Q: What does ML-r²SCAN give for the strontium hafnium zirconium oxide Sr5Hf3Zr2O15 in Pna2_1?
A: The electron effective mass is 0.91 m_e.

Q: What does ML-r²SCAN+U+rVV10 give for the vanadium manganese iodide V2MnI5 in Cm?
A: The electron effective mass is 2.71 m_e.

Q: What does ML-r²SCAN+rVV10 give for InAlSe2 in P-1?
A: The electron effective mass is 0.35 m_e.

Q: What does ML-r²SCAN give for the strontium scandium niobium oxide Sr2ScNbO6 in Cmce?
A: The electron effective mass is 0.79 m_e.

Q: What does ML-r²SCAN give for F9K8O6Ta2Tl3 in Immm?
A: The electron effective mass is 0.87 m_e.

Task: estimate the ML-r²SCAN+U result for the magnesium chromium manganese oxide Mg2CrMn2O8 in C2/c.
Answer: electron effective mass 3.7 m_e

Q: What does ML-r²SCAN+rVV10 give for C36H36N2Te3Zn in C2?
A: The electron effective mass is 5.6 m_e.

Q: What does ML-r²SCAN give for Ba2GaRhO5 in Cmc21?
A: The electron effective mass is 1.23 m_e.

Task: estimate the ML-r²SCAN+U+rVV10 result for the beryllium zinc cobalt chloride Be3ZnCo8Cl24 in P2/m.
Answer: electron effective mass 42 m_e

Task: estimate the ML-r²SCAN+U result for the silver nickel fluoride Ag2NiF4 in Pbam.
Answer: electron effective mass 0.49 m_e

Q: What does ML-r²SCAN give for NaCaTa2O6F in P-1?
A: The electron effective mass is 1.47 m_e.

Q: What does ML-r²SCAN+rVV10 give for Si4H7C7N3O5F4 in P2_12_12_1?
A: The electron effective mass is 11.7 m_e.

Q: What does ML-r²SCAN give for GeO4Ru in C2/m?
A: The electron effective mass is 2.9 m_e.

Q: What does ML-r²SCAN+rVV10 give for BiTe2 in P21?
A: The electron effective mass is 0.217 m_e.

Task: estimate the ML-r²SCAN+rVV10 result for the zirconium tin selenide ZrSnSe4 in Imm2.
Answer: electron effective mass 0.44 m_e

Q: What does ML-r²SCAN+rVV10 give for Cs4Pu6SiGe2S18 in P-3m1?
A: The electron effective mass is 14.2 m_e.

Task: estimate the ML-r²SCAN+rVV10 result for the rubidium potassium gallium arsenide Rb2KGaAs2 in Ibam.
Answer: electron effective mass 0.173 m_e

Task: estimate the ML-r²SCAN result for Na2O3Se3TeZn2 in P2_1/m.
Answer: electron effective mass 0.40 m_e

Q: What does ML-r²SCAN give for the lithium scandium telluride LiScTe2 in R-3m?
A: The electron effective mass is 0.59 m_e.

Task: estimate the ML-HSE06 with spin-orbit coupling where it matters result for the yttrium aluminum nitride YAl4N5 in Pca2_1.
Answer: electron effective mass 0.44 m_e

Q: What does ML-r²SCAN+rVV10 give for F16IOSb2Y in Pmm2?
A: The electron effective mass is 4.4 m_e.

Task: estimate the ML-r²SCAN+rVV10 result for Ag2NiSe3SnTe in P1.
Answer: electron effective mass 0.94 m_e

Q: What does ML-r²SCAN+rVV10 give for the lead telluride Pb4Te9 in P2/c?
A: The electron effective mass is 0.31 m_e.

Q: What does ML-r²SCAN+rVV10 give for H17C24Br2NO5 in Pmma?
A: The electron effective mass is 5.9 m_e.